Learned estimates of DFT results for materials that may not exist (not calculations).

ML-r²SCAN run on Co3Cu8Ni3Au2 intermetallic in P6_3mc finished: interband ε2 at 1.5 eV = 25.1
ML-r²SCAN run on Ti2W2Al in I4/mmm finished: interband ε2 at 1.5 eV = 27.8
ML-r²SCAN run on CaAc2Te3 in P-3m1 finished: interband ε2 at 1.5 eV = 3.57
ML-r²SCAN+rVV10 run on ordered HgTe0.375Se0.25S0.375 in I-4m2 finished: interband ε2 at 1.5 eV = 4.67
ML-r²SCAN run on Ge4AsSe4 in Pm finished: interband ε2 at 1.5 eV = 9.2
ML-r²SCAN run on VW2Mn in Fm-3m finished: interband ε2 at 1.5 eV = 39.3
ML-r²SCAN run on LaCo2Ga2 intermetallic in I4/mmm finished: interband ε2 at 1.5 eV = 24.1
ML-r²SCAN+rVV10 run on CaCoSb2 (calcium cobalt antimonide) in R-3m finished: interband ε2 at 1.5 eV = 16.8